Task: estimate the ML-r2SCAN with HSE06 band edges result for NbGa3 on InGaAs2(110) (remark: this method failed a lab check).
Answer: Schottky barrier Φn -0.07 eV

Task: estimate the ML-r2SCAN+rVV10 with HSE06 band edges result for CuPd(110) on Li2O(110) (antifluorite structure).
Answer: Schottky barrier Φn 3.97 eV

Q: What does ML-r2SCAN+rVV10 give for monolayer α-In2Se3 (tetrahedral In down) on Mg(0001)?
A: The unrelaxed W_sep is 1.00 J m-2.

Task: estimate the ML-r2SCAN+rVV10 result for the CaO2(001) [I4/mmm]/SrCaSn(001) [Pnma] interface (remark: this method failed a lab check).
Answer: interfacial work of separation 3.39 J m-2